Values estimated by a neural network for materials that may not exist:

Calculations on an O vacancy (V_O) in orthorhombic GaO (space group Amm2) with ML-r2SCAN with HSE06 band edges (remark: further charges may be stable) yield an acceptor ionization energy (-/0) of 2.8 eV.

With ML-r2SCAN+rVV10 with HSE06 band edges, we obtain for a H atom occupying a S lattice site (H_S) in orthorhombic GaLi3Cs2S4 (space group Ibam) (remark: further charges may be stable) an acceptor ionization energy (-/0) of 2.6 eV.

Calculations on an Ag atom occupying a Sn lattice site (Ag_Sn) in orthorhombic SnCdAsP (space group I212121) with ML-r2SCAN+rVV10 with HSE06 band edges (remark: further charges may be stable) yield an acceptor ionization energy (-/0) of 0.2 eV.

Calculations on a N atom occupying a S lattice site (N_S) in cubic Al2Na2Te3S (space group F-43m) with ML-HSE06 (remark: further charges may be stable) yield an acceptor ionization energy (-/0) of 0.6 eV.